These calculated values have been blurred a little, so none is exact

{"compound": "bixbyite In2O3", "system": "Hf on the In sublattice paired with Mo at a site normally held by In at nearest-neighbour distance", "method": "approximate HSE06", "thermodynamic +3/+2 level above the valence band [eV]": 2.39}
{"compound": "GaP", "space_group": "F-43m", "system": "vacancy-mediated La diffusion, zinc-blende, on Ga's site, paired with a vacancy of Ga, charge -3", "method": "approximate r2SCAN", "remark": "The r2SCAN search in 216 sites also met a path whose top is at only about 2.2 eV", "migration barrier (in all three dimensions) [eV]": 3.25}
{"compound": "β-Si3N4", "system": "V_N vacancy", "method": "approximate HSE06", "energy of the -2/-3 transition above the valence band top [eV]": 4.95}
{"compound": "wurtzite BeO", "system": "interstitial Li, q = +1", "method": "approximate r2SCAN", "activation energy for migration (within the (0 0 1) plane) [eV]": 1.51}
{"compound": "wurtzite GaN", "system": "nearest-neighbor pair of a magnesium atom occupying a gallium site and carbon substituting for nitrogen", "method": "approximate HSE06", "neutral complex dissociation energy [eV]": 0.51}
{"compound": "rhombohedral LaAlO3", "system": "Sr_La-V_Al pair", "method": "approximate HSE06", "remark": "the host may rearrange around Sr_La–v_Al(0); the host may rearrange around v_Al(+1)", "pair binding energy at total charge 0 [eV]": 0.98}
{"compound": "monoclinic HfO2", "space_group": "P21/c", "system": "Zr on Hf's site next to interstitial Cu", "method": "approximate HSE06", "fixed-charge binding energy (q = +3) [eV]": 0.68}
{"compound": "CdTe", "space_group": "F-43m", "system": "migration of interstitial nitrogen, zinc-blende, charge +1, unpaired electrons: 2", "method": "approximate r2SCAN", "hopping barrier for long-range diffusion (in all three dimensions) [eV]": 1.17}